Estimated by a model fitted to DFT

1. Ti₂AlC(0001) [P6₃/mmc] on top of Hf(101̄1) [P6₃/mmc]: ML-estimated r²SCAN+rVV10 work of separation 4 J/m²
2. Pm-3m AuZn(111) on P63/mmc NiSb(10-11): ML-estimated r²SCAN+rVV10 work of separation 2.4 J/m²
3. Cu₂ZnGeSe₄(101) [I4̄2m] on top of Si(111) [Fd3̄m]: ML-estimated r²SCAN+rVV10 work of separation 1.8 J/m²
4. SrMg(111) [Pm3̄m] on top of LaOF(100) [P4/nmm]: ML-estimated r²SCAN+rVV10 (remark: this method failed a lab check: work of separation) work of separation 1 J/m²
5. Cmcm YGe(001) on I41/a SrMoO4(001): ML-estimated r²SCAN+rVV10 (remark: this method failed a lab check: work of separation) work of separation 1 J/m²
6. Sr₂SnS₄(100) [Ama2] on top of ZrO₂(110) [Fm3̄m]: ML-estimated r²SCAN+rVV10 work of separation 0.8 J/m²
7. Pd₄S(100) [P4̄2₁c] on top of CuRhO₂(101̄4) [R3̄m]: ML-estimated r²SCAN+rVV10 (remark: this method failed a lab check: work of separation) work of separation 2.1 J/m²
8. Ru₂Si(001) [Pnma] on top of ZnSiN₂(100) [Pna2₁]: ML-estimated r²SCAN+rVV10 (remark: this method failed a lab check: work of separation) work of separation 2.4 J/m²
9. V(110) [Im3̄m] on top of PtAs₂(110) [Pa3̄]: ML-estimated r²SCAN+rVV10 (remark: this method failed a lab check: work of separation) work of separation 4 J/m²
10. ScGe(010) [Cmcm] on top of Zr₅Si₃(101̄0) [P6₃/mcm]: ML-estimated r²SCAN+rVV10 work of separation 2.7 J/m²
11. TiS₃(001) [P2₁/m] on top of Sb₂TeSe₂(0001) [R3m]: ML-estimated r²SCAN+rVV10 work of separation 0.3 J/m²
12. Ni₂In₃(101̄0) [P3̄m1] on top of BaZnO₂(101̄0) [P3₁21]: ML-estimated r²SCAN+rVV10 (remark: this method failed a lab check: work of separation) work of separation 1.3 J/m²